Surrogate-model predictions

With ML-predicted r2SCAN+rVV10, we obtain for R3m NiS(11-20) on P6/mmm YSi2(10-10) a work of interfacial separation of 1.94 J/m2. Calculations on orthorhombic MgB4(101) with a cubic ZrN(100) overlayer with ML-predicted r2SCAN+rVV10 (remark: this method failed a lab check: work of separation) yield a work of interfacial separation of 2.16 J/m2. Calculations on cubic ScNiSb(110) with a C15 HfMo2(110) overlayer with ML-predicted r2SCAN+rVV10 (remark: this method failed a lab check: work of separation) yield a work of interfacial separation of 3.13 J/m2. With ML-predicted r2SCAN+rVV10, we obtain for tetragonal MnGa(001) with a cubic FeNi3(100) overlayer a work of interfacial separation of 4.82 J/m2. Calculations on monoclinic TiS3(10-1) with a SiO2(100) (P41212) overlayer with ML-predicted r2SCAN+rVV10 yield a work of interfacial separation of 1.32 J/m2. Calculations on cubic BaSnO3(110) with a tetragonal MnAl(001) overlayer with ML-predicted r2SCAN+rVV10 (remark: this method failed a lab check: work of separation) yield a work of interfacial separation of 2.47 J/m2. With ML-predicted r2SCAN+rVV10, we obtain for hexagonal Nb3S4(10-10) with a cubic ZrRu(110) overlayer a work of interfacial separation of 2.55 J/m2. Calculations on β-Mo2N(001) with a hexagonal PdTe(10-10) overlayer with ML-predicted r2SCAN+rVV10 yield a work of interfacial separation of 2.02 J/m2. With ML-predicted r2SCAN+rVV10, we obtain for orthorhombic MgGeN2(010) with a hexagonal Hf3Al3C5(0001) overlayer (remark: this method failed a lab check: work of separation) a work of interfacial separation of 2.82 J/m2. Calculations on P63/mmc Re(10-11) on Pnnm Pd2B(101) with ML-predicted r2SCAN+rVV10 yield a work of interfacial separation of 4.76 J/m2. Calculations on L12 HfIr3(100) with a cubic Yb(100) overlayer with ML-predicted r2SCAN+rVV10 yield a work of interfacial separation of 3.45 J/m2. With ML-predicted r2SCAN+rVV10, we obtain for body-centered tetragonal In(101) with a L12 ThRh3(111) overlayer a work of interfacial separation of 2.84 J/m2. With ML-predicted r2SCAN+rVV10, we obtain for Pd(001) deposited on Ta2Si(101) (CuAl2 structure) (remark: this method has passed no lab check, and failed one on pairs that react) a work of separation (WoS) of 4.56 J/m2. With ML-predicted r2SCAN+rVV10, we obtain for hexagonal LaSeF(0001) with a cubic HfO2(111) overlayer a work of interfacial separation of 1.29 J/m2. Calculations on tetragonal Ti2N(110) with a cubic Ca(111) overlayer with ML-predicted r2SCAN+rVV10 yield a work of interfacial separation of 1.76 J/m2. Calculations on hexagonal ZrNi3(0001) with a L12 NbRh3(100) overlayer with ML-predicted r2SCAN+rVV10 yield a work of interfacial separation of 4.59 J/m2.